| compound | functional | result |
|---|---|---|
| P-6m2 NbN(10-10) on P63/mmc Mg(0001) | ML-r2SCAN+rVV10 | work function of NbN minus that of Mg 1.74 eV |
| film of NbN(10-10) (P-6m2) on Ti3InN(100) (Pm-3m) | ML-r2SCAN+rVV10 | work function of NbN minus that of Ti3InN 1.89 eV |